ML-r2SCAN gives a (110)-oriented surface of Zn₃Ir₄Si₄ [I4̄3m, no. 217] a surface energy γ of 1.53 J/m².

ML-r2SCAN predicts that a (011̄4)-oriented surface of K₃La₂Hg₄As₃Se₄ [P3̄m1, no. 164] has a surface energy γ of 0.39 J/m².

ML-r2SCAN predicts that a (310)-oriented surface of In₁₅AlTe₈Se₃₂ [I4̄, no. 82] has a surface energy γ of 0.27 J/m².

ML-r2SCAN gives a (211)-oriented surface of Th₅Pt₄Cd [Pbam, no. 55] a surface energy γ of 1.16 J/m².